# Approximate values from a learned model for real and hypothetical materials (not calculations)

ML-r2SCAN with HSE06 band edges run on Mg3SeS2 (Immm), nitrogen-for-sulfur substitution (N_{S}), under the most favorable growth conditions for the defect (remark: further charges may be stable) finished: formation energy (EF = Eg/2) = 1.07 eV
an ML model of the study of a defect (r2SCAN, against HSE06's band edges) run on Li4Cu6Mg2As4S13 (I-42m), nickel-for-copper substitution (Ni_{Cu}) (remark: further charges may be stable) finished: formation energy of the defect with the Fermi level at mid-gap, under growth conditions that favour it = 0.84 eV
ML-r2SCAN with HSE06 band edges run on La2Be6Ga3Cu2Ag3Se16 (P-1), fluorine-for-selenium substitution (F_{Se}), under the most favorable growth conditions for the defect (remark: further charges may be stable) finished: formation energy (EF = Eg/2) = 1.96 eV
an ML model of the study of a defect (r2SCAN+rVV10, against HSE06's band edges) run on SiTeS (P21/c), hydrogen interstitial defect (H_{i}) (remark: further charges may be stable) finished: formation energy of the defect with the Fermi level at mid-gap, under growth conditions that favour it = 1.70 eV